Estimates from a network trained on simulations for known or invented materials (not simulated directly):

When the CuAu(101)–orthorhombic perovskite-type calcium titanate (001) interface is calculated with ML-r²SCAN+rVV10 with HSE06 band edges, the electron injection barrier is 0.5 eV.

We ran ML-r²SCAN on ScRh3 on zinc selenide (001) and found that its interfacial energy per unit area (γ_int) is 0.0 J m-2.